Approximate values: calculated results with some random noise added.

Evaluating the interfacial work of separation for Pnma BiCuS2(001) on F-43m AlSb(100) with approximate r2SCAN+rVV10 gives 0.9 J/m^2.
For reference, the approximate r2SCAN+rVV10 interfacial work of separation for Fm-3m ScSe(100) on Fm-3m Fe3Si(100) is 1.7 J/m^2.
As for P6/mmm NbAu2(10-10) on C2221 Y3TaO7(110) (remark: this method failed a lab check: work of separation), the interfacial work of separation with approximate r2SCAN+rVV10 comes out at 2.58 J/m^2.
The approximate r2SCAN+rVV10 prediction for the interfacial work of separation of a film of cubic Ca3SnO(110) on cubic SrTiO3(110) is 1.60 J/m^2.
The approximate r2SCAN+rVV10 interfacial work of separation for a film of cubic PrPt2(110) on cubic PrMg(110) is about 3.2 J/m^2.
With exchange and correlation described by approximate r2SCAN+rVV10, the interfacial work of separation for a film of tetragonal AlGaAs2(100) [zincblende (110)] on tetragonal SrAu2O4(110) is 3.03 J/m^2.
We consider Ce(001)/BP(110) (zinc blende type) (remark: this method failed its lab check), for which the approximate r2SCAN+rVV10 interfacial work of separation is about 2.85 J/m^2.
The approximate r2SCAN+rVV10 value of the interfacial work of separation for a film of cubic VN(100) on monoclinic ZrO2(110) (remark: this method failed a lab check: work of separation) is 1.58 J/m^2.
The approximate r2SCAN+rVV10 result for the interfacial work of separation of a film of trigonal La2O3(0001) on trigonal Ag2BaS2(0001) is about 0.1 J/m^2.
The approximate r2SCAN+rVV10 result for the interfacial work of separation of a film of TaN(10-10) [P-6m2] on trigonal Te(10-10) (remark: this method failed a lab check: work of separation) is about 0.34 J/m^2.
The short answer is that the approximate r2SCAN+rVV10 interfacial work of separation for a film of tetragonal Zr2Ni(110) on cubic PrB6(111) is 3.10 J/m^2.
At the approximate r2SCAN+rVV10 level, the interfacial work of separation for Pm-3m PrHg(110) on P63/mcm Y5Ge3(10-10) is about 1.68 J/m^2.
For reference, the approximate r2SCAN+rVV10 interfacial work of separation for a film of rhombohedral AgInO2(01-12) on cubic NaI(100) is about 0.3 J/m^2.
